Learned estimates of DFT results for materials that may not exist (not first-principles results)

Q: What does ML-r2SCAN meta-GGA give for Ac$_{6}$Te$_{6}$Pd$_{3}$Se$_{11}$ [No. 63]?
A: The width of the photon-energy range with hyperbolic dispersion is 1.088 eV.

Task: estimate the ML-r2SCAN meta-GGA result for intermetallic Sr$_{2}$LaPd$_{3}$Sn$_{4}$ [No. 115].
Answer: width of the photon-energy range with hyperbolic dispersion 0.000 eV

Task: estimate the ML-r2SCAN meta-GGA result for GaAg5 [Cmmm].
Answer: width of the photon-energy range with hyperbolic dispersion 0.000 eV

Q: What does ML-r2SCAN meta-GGA give for intermetallic SrMgPt$_{2}$Sn [No. 119]?
A: The width of the photon-energy range with hyperbolic dispersion is 0.000 eV.

Q: What does ML-r2SCAN meta-GGA give for intermetallic MnAu [No. 63]?
A: The width of the photon-energy range with hyperbolic dispersion is 0.000 eV.

Q: What does ML-r2SCAN meta-GGA give for Sr$_{2}$ScPd$_{4}$Ge$_{3}$ (strontium scandium palladium germanide) [No. 115]?
A: The width of the photon-energy range with hyperbolic dispersion is 0.000 eV.

Task: estimate the ML-r2SCAN meta-GGA result for intermetallic CaYRhCd [No. 129].
Answer: width of the photon-energy range with hyperbolic dispersion 0.000 eV

Task: estimate the ML-r2SCAN meta-GGA result for Ta8Pt [I4/mmm].
Answer: width of the photon-energy range with hyperbolic dispersion 0.000 eV

Q: What does ML-r2SCAN meta-GGA give for intermetallic SrAl$_{2}$Zn$_{2}$In$_{11}$ [No. 47]?
A: The width of the photon-energy range with hyperbolic dispersion is 0.000 eV.

Q: What does ML-r2SCAN meta-GGA give for AgIn12Ga6 [R-3]?
A: The width of the photon-energy range with hyperbolic dispersion is 0.000 eV.

Task: estimate the ML-r2SCAN meta-GGA result for Mg$_{10}$SnGe$_{4}$Au$_{10}$ [No. 8].
Answer: width of the photon-energy range with hyperbolic dispersion 0.000 eV

Task: estimate the ML-r2SCAN meta-GGA result for Y3Mg14Zn2Pd13Pt6 [R-3].
Answer: width of the photon-energy range with hyperbolic dispersion 0.000 eV

Task: estimate the ML-r2SCAN meta-GGA result for intermetallic Co$_{12}$OsPd$_{7}$ [No. 123].
Answer: width of the photon-energy range with hyperbolic dispersion 0.000 eV

Q: What does ML-r2SCAN meta-GGA give for Pr$_{2}$BiN (praseodymium bismuth nitride) [No. 129]?
A: The width of the photon-energy range with hyperbolic dispersion is 0.000 eV.

Q: What does ML-r2SCAN meta-GGA give for TaO (tantalum oxide) [No. 25]?
A: The width of the photon-energy range with hyperbolic dispersion is 0.036 eV.

Task: estimate the ML-r2SCAN meta-GGA result for intermetallic Ba$_{3}$Au$_{4}$Al$_{4}$ [No. 71].
Answer: width of the photon-energy range with hyperbolic dispersion 0.000 eV

Task: estimate the ML-r2SCAN meta-GGA result for Ti$_{2}$NbVW$_{2}$Zn [No. 107].
Answer: width of the photon-energy range with hyperbolic dispersion 0.000 eV

Task: estimate the ML-r2SCAN meta-GGA result for intermetallic Y$_{5}$NiCu$_{4}$ [No. 123].
Answer: width of the photon-energy range with hyperbolic dispersion 0.000 eV

Task: estimate the ML-r2SCAN meta-GGA result for WCrMnAl [P4/nmm].
Answer: width of the photon-energy range with hyperbolic dispersion 0.000 eV

Task: estimate the ML-r2SCAN meta-GGA result for intermetallic Ba$_{2}$Cu$_{3}$Sr$_{5}$ [No. 72].
Answer: width of the photon-energy range with hyperbolic dispersion 0.000 eV

Task: estimate the ML-r2SCAN meta-GGA result for BaLaPtGa [Amm2].
Answer: width of the photon-energy range with hyperbolic dispersion 0.000 eV

Q: What does ML-r2SCAN meta-GGA give for intermetallic SrPt$_{4}$ [No. 71]?
A: The width of the photon-energy range with hyperbolic dispersion is 0.000 eV.

Q: What does ML-r2SCAN meta-GGA give for Sr2Se4ZnGa3 [P-4m2]?
A: The width of the photon-energy range with hyperbolic dispersion is 0.426 eV.

Task: estimate the ML-r2SCAN meta-GGA result for intermetallic Sr$_{2}$Pd$_{4}$Sn$_{3}$Au [No. 115].
Answer: width of the photon-energy range with hyperbolic dispersion 0.000 eV